Approximate values: calculated results with some random noise added.

The ΦBn shift that approximate r2SCAN (VASP, unrelaxed, k points: 4, spin orbit: False) assigns to the indium dopant replacing silicon at site 1 of atomic plane 4 (coordinated by 4 Si) at the interface between silicon and amorphous Ti0.50Si0.50, sample 11 is 0.53 eV.
With the approximate r2SCAN+rVV10 functional, the interfacial work of separation for tetragonal CuAu(001) on a zinc-blende AlSb(100) substrate (remark: this method failed a lab check: work of separation) works out to about 2.1 J/m2.
We report the approximate r²SCAN minimum computed energy of the pair at 3.61 Å relative to the pair at its shortest separation (total charge 0) for C on N's site next to S on N's site in BN (F-43m) as 0.26 eV.
[approximate HSE06+SOC] The valence band lineup (Al0.25Ga0.75Sb measured from AlSb) for Al0.25Ga0.75Sb/AlSb on AlSb(001) is about 0.4 eV.
According to approximate r²SCAN, the average segregation energy per defect for a Σ11(332) grain boundary in tungsten with host atoms replaced by fluorine at the most spacious site and by hydrogen at the most crowded site equals -1.14 eV.
Approximate r²SCAN puts the migration barrier in all three dimensions for interstitial Li diffusion in zinc-blende ZnSe (F-43m, q=+1) at about 0.47 eV.
Approximate r2SCAN+rVV10 with HSE06 band edges | cubic Fe(110) on orthorhombic MoO3(100) (remark: this method failed a lab check: a barrier's change between two metals on one substrate) | barrier height ΦBp | about 3.22 eV
With exchange and correlation described by approximate r²SCAN, the highest TS energy among impurity hops for N migration by the vacancy mechanism in C (Fd-3m, diamond-cubic, on C's site, paired with a vacancy of C, charge -1, unpaired electrons: 2) (remark: If the spin changes on the way, to 0 unpaired electrons, the barrier in r2SCAN could be as low as 5.76 eV; If the spin changes on the way, to 0 unpaired electrons, the barrier in HSE06 could be as low as 6.05 eV, or lower if opposite spins part) is 5.09 eV.
Approximate HSE06 binding energy (energy released on pairing) for neutral pair from neutral constituents for the complex formed by Se at a substitutional site and H at an interstitial site in diamond cubic Si (Fd-3m): 1.7 eV.
When Ga on Zr's site next to Mg on Zr's site in monoclinic ZrO2 (P21/c) (remark: the host may rearrange around Ga_Zr–Mg_Zr(-1)) is treated with approximate r²SCAN, the trap level Et − Ev (−3/−1) is 1.36 eV.
The approximate r²SCAN prediction for the interface segregation energy with respect to a bulk-like site in GaN of In in place of Al or Ga at the interface of AlN on GaN(0001) (0.71×10¹⁴ per cm²) is -0.17 eV.
The diffusion activation energy Q for vacancy-assisted diffusion of substitutional Ru on Ni sites in fcc Ni (Fm-3m), according to approximate r²SCAN, is 2.69 eV.
Based on approximate r2SCAN+rVV10, the interfacial work of separation for P63/mmc Hf(0001) on P21/m V2O5(001) (remark: this method failed a lab check: work of separation) is estimated at 4.92 J/m2.
System: the complex formed by a missing Ge atom and a missing O atom in alpha-quartz GeO2 (remark: the host may rearrange around v_Ge–v_O(-4); v_Ge–v_O(-4) may not be converged; v_Ge–v_O can rearrange into a lower defect); functional: approximate HSE06; trap depth Ec − Et (−4/−2): about -0.3 eV.
We consider the complex formed by substitutional C on the O site and substitutional F on the O site in hafnium zirconium oxide HfZrO4 (Pc, modeled as an ordered alloy) (remark: the host may rearrange around C_O–F_O(+5)), for which the approximate HSE06 trap level Et − Ev (+3/+5) is about 2.71 eV.
According to approximate HSE06, the metastable trap level Et − Ev (−1/0) for the complex formed by substitutional Ca on the Al site and substitutional Ge on the Al site in alpha-Al2O3 equals about 6.44 eV.
Here the impurity energy difference (Al0.25Ga0.75As bulk minus GaAs bulk) for substitutional Bi on the As site at the Al0.25Ga0.75As/GaAs(001) interface (1.56 x 10^14 cm^-2) is given by approximate HSE06 as about 0.03 eV.
